Surrogate-model predictions

Compound & Space group & Method & Result \\
\hline
orthorhombic La$_2$Ag$_5$Zn$_5$ intermetallic & No. 47 & ML-DFT (r2SCAN) & interband ε2 (1.25 eV) 24 \\
film of cubic Ca$_3$SnO (100) on rhombohedral Bi$_2$Te$_2$S (0001) & - & ML-r2SCAN+rVV10 with HSE06 band edges & conduction offset (film less substrate) 1.7 eV \\